1. Rb2Pu3O8(SeO3)2 in No. 12: ML-HSE06 predicted band gap 2.63 eV
2. Na2MgSi in No. 215, Na self-interstitial: ML-DD-RSH-CAM (remark: further charges may be stable) transition level above valence band (+1/0) 0.52 eV